A fitted model's guesses for materials that may not exist.

1. triclinic GeK2S2Se3Sn (space group P-1, No. 2), (001) surface: ML-DFT (r2SCAN) VBM depth below vacuum 5.4 eV
2. two-layer TaNbTe2 slab: ML-r2SCAN+rVV10 (remark: this method failed a lab check) energy per unit area required to separate the layers 0.42 J/m²
3. rhombohedral Pd9Ta2V (space group R3m, No. 160): ML-DFT (r2SCAN) ΔEf -0.4 eV per atom
4. rhombohedral ordered Cd0.75Zn0.25O (space group R-3m, No. 166): ML-r2SCAN+U and HSE06 optical dielectric constant 5.1
5. glassy silicon-arsenic-sulfur (10 at.% Si, 19 at.% As and 71 at.% S): ML-r2SCAN+D3 (remark: a learned potential made the glass) formation energy per atom (ΔEf) -0.2 eV per atom
6. R-3m TlBiTe2(0001) on P2/c GdTaO4(001), fit 2: ML-r2SCAN+rVV10 with HSE06 band edges (remark: 4f levels left out) VBM of the film relative to the substrate 4.2 eV
7. triclinic Ge7Si25 (space group P1, No. 1), Sb_Ge: ML-hybrid DFT (HSE06) (remark: further charges may be stable) (+/0) charge transition level above the VBM 1.0 eV
8. triclinic AlO8W3 (space group P-1, No. 2): ML-r2SCAN+U bulk modulus B0 237 GPa
9. monoclinic Al2AsBa4BiO4 (space group Pm, No. 6): ML-DD-r2SCANH with spin-orbit coupling estimated energy gap 1.8 eV
10. rhombohedral HfNb3O6 (space group R-3, No. 148), F_O, defect formation energy minimized over growth conditions: ML-r2SCAN with HSE06 band edges (remark: further charges may be stable) formation energy for EF in the middle of the band gap 0.9 eV
11. rhombohedral Ba2BrP (space group R-3m, No. 166): ML-r2SCAN+rVV10 estimated energy gap 1.4 eV
12. triclinic As5Ba6P2Se9 (space group P-1, No. 2), Sr_As: ML-hybrid DFT (HSE06) (remark: further charges may be stable) (+/0) charge transition level above the VBM 0.5 eV
13. Li3Gd3Se2O12 (space group Ia-3d), (100) surface: ML-DFT (r2SCAN) surface formation energy 1.4 J/m²
14. single-layer Bi2Se3/Mg(10-10): ML-r2SCAN+rVV10 Wad (unrelaxed) 1.9 J/m²
15. glassy Ge26.6B6.4Mg4.5O53.2N9.4: ML-DFT (r2SCAN) (remark: a learned potential made the glass) static dielectric constant ε0 7.4
16. orthorhombic As2Ba2Zn (space group Ibam, No. 72), calculated at 300 K: ML-r2SCAN+rVV10 isotope-pure lattice thermal conductivity (LTC) 1.7 W/m·K